# Neural-network predictions for materials that may not exist

Task: estimate the ML-r²SCAN+rVV10 with HSE06 band edges result for the orthorhombic CaTiO3 (100)/tetragonal HgCdTe2 (001) [zincblende (100)] heterointerface.
Answer: valence offset (film less substrate) -2.7 eV

Q: What does ML-r²SCAN+rVV10 with HSE06 band edges give for monoclinic YTaO4 (001) covered by fcc Pt (111) (remark: this method failed a lab check)?
A: The electron barrier is 2.1 eV.

Q: What does ML-DFT (r2SCAN) give for a Ta3Ir electrode on Al2O3 (remark: a learned potential made the glass)?
A: The unrelaxed work of separation is 3.0 J/m².

Task: estimate the ML-DFT (PBEsol) result for the (010) surface of Sc5CoSi5Pb6 (Cm).
Answer: surface energy 0.7 J/m²

Q: What does ML-HSE06+SOC give for the junction between ZnS0.3125Se0.6875 and Hg0.5625Cd0.4375S0.875Te0.125, strained to InP (001) (remark: this method failed a lab check)?
A: The hole barrier from the first layer into the second is -0.1 eV.

Task: estimate the ML-DFT (r2SCAN) result for the AlGaN2 (0001)–V3Pt interface.
Answer: interface energy 1.0 J/m²

Task: estimate the ML-r²SCAN+rVV10 result for the zinc-blende ZnTe (100)/rutile CoF2 (100) interface (remark: this method failed a lab check).
Answer: work of separation 0.6 J/m²

Q: What does ML-DFT (r2SCAN) give for RaGaSnH (P3m1) (300 K)?
A: The isotopically pure lattice thermal conductivity is 6 W/(m K).

Task: estimate the ML-hybrid DFT (HSE06) result for Hf2Se5 (Pmm2).
Answer: electronic permittivity 9

Task: estimate the ML-r²SCAN+rVV10 result for MgGe3Se6 (I4/mmm) (remark: without LO-TO splitting).
Answer: highest zone-center phonon frequency 284 cm⁻¹

Q: What does ML-RPBE give for the (310) surface of In6GaAg3Te6 (Pm-3m)?
A: The adsorption energy of NH2 by RPBE is 0.3 eV.

Q: What does ML-DFT (r2SCAN) give for KLiCa11O10F4 (P-3m1)?
A: The estimated band gap is 4.3 eV.